Surrogate-model predictions

Within ML-predicted HSE, a defect pair of Ga on the Si site and Zr on the Si site in 4H-carborundum is found to have a pair binding energy (> 0 is attractive) for EF at midgap of 0.04 eV.
Within ML-predicted HSE, a defect pair of Be on the Zr site and La on the Hf site in HfZrO₄ (hafnium zirconate) (space group Pc, monoclinic) (ordered alloy) is found to have a pair binding energy (> 0 is attractive) for Be_Zr⁰ + La_Hf⁻¹ -> (Be_Zr–La_Hf)⁻¹ of 1.44 eV.
A defect pair of As on the O site and the O vacancy in wurtzite beryllium monoxide (space group P6₃mc, hexagonal) was studied in surrogate HSE (remark: shallow levels aren't counted), where its ε(+3/+2) − Ev equals 1.3 eV.
Wᵢ migration in GaP (gallium monophosphide) (q = 0) was studied in ML-estimated HSE, where its migration barrier equals 1.33 eV.
A defect pair of Ta on the Hf site and the Cr interstitial in monoclinic hafnium(IV) oxide (space group P2₁/c, monoclinic) was studied in estimated HSE, where its pair binding energy (> 0 is attractive) for Ta_Hf⁰ + Crᵢ⁻¹ -> (Ta_Hf–Crᵢ)⁻¹ equals 0.61 eV.
Al on Ga's site next to Fe on Ga's site in beta-Ga2O3 (space group C2/m) was studied in estimated HSE, where its pair binding energy (> 0 is attractive) for neutral pair from neutral constituents equals 0 eV.
F migration by the vacancy mechanism in GaN (space group P63mc) (wurtzite, on N's site, paired with a vacancy of N, charge +1) was studied in surrogate HSE, where its migration barrier equals 4.09 eV.
Migration of the F_S–V_S pair in zinc-blende ZnS (q = +3) was studied in ML-predicted HSE, where its migration barrier equals 1.63 eV.
Migration of the Sb_Al–V_Al pair in corundum aluminum(III) oxide (q = -1) was studied in ML-predicted r²SCAN, where its migration barrier equals 2.79 eV.
A vacancy of Hf next to a vacancy of Hf in HfSiO4 (space group I41/amd) was studied in surrogate HSE, where its pair binding energy (> 0 is attractive) for V_Hf⁻² + V_Hf⁰ -> (V_Hf–V_Hf)⁻² equals 1.71 eV.
Within estimated HSE, a defect pair of Hf on the Ti site and Sr on the Ti site in rutile titanium(IV) oxide (remark: shallow levels aren't counted) is found to have an ε(0/-2) − Ev of 0.71 eV.
Within estimated r²SCAN, Siᵢ migration in bixbyite diindium trioxide (q = 0) is found to have a migration barrier of 1.57 eV.
A defect pair of a Zn-on-O antisite and the Li interstitial in ZnO (zinc monoxide) was studied in ML-HSE (remark: shallow levels aren't counted), where its ε(+5/+3) − Ev equals 0.58 eV.
Inᵢ migration in rutile tin(IV) oxide (q = +1) was studied in surrogate HSE, where its migration barrier equals 0.76 eV.
Cd on Y's site next to interstitial C in cubic Y2O3 (space group Ia-3) was studied in estimated HSE, where its pair binding energy (> 0 is attractive) for Cd_Y⁻¹ + Cᵢ⁻¹ -> (Cd_Y–Cᵢ)⁻² equals 0.27 eV.
Within surrogate HSE, a defect pair of Na on the Ca site and the Be interstitial in cubic calcium difluoride (remark: shallow levels aren't counted) is found to have an Ec − ε(+2/+1) of 9.23 eV.
Within estimated HSE, a defect pair of Lu on the Zr site and Sc on the Zr site in monoclinic zirconium(IV) oxide (space group P2₁/c, monoclinic) (remark: shallow levels aren't counted) is found to have an ε(0/-2) − Ev of 1.13 eV.
Interstitial H next to interstitial Mn in diamond cubic Si (space group Fd-3m) was studied in ML-HSE, where its pair binding energy (> 0 is attractive) for EF at the VBM equals 0.57 eV.
Within ML-estimated HSE, Cᵢ migration in zircon-type ZrSiO₄ (q = +4) is found to have a migration barrier of 1.92 eV.
A defect pair of C on the La site and the O vacancy in hexagonal lanthanum sesquioxide (space group P3̄m1, trigonal) was studied in ML-estimated HSE (remark: shallow levels aren't counted), where its ε(-1/-2) − Ev equals 3.81 eV.
A defect pair of C on the N site and La on the Al site in AlN (aluminium nitride) was studied in ML-estimated HSE, where its pair binding energy (> 0 is attractive) for C_N⁺³ + La_Al⁺¹ -> (C_N–La_Al)⁺⁴ equals 1.99 eV.
Within surrogate HSE, a defect pair of Ga on the N site and O on the N site in β-trisilicon tetranitride (space group P6₃/m, hexagonal) (remark: shallow levels aren't counted) is found to have an Ec − ε(+3/+2) of 5.42 eV.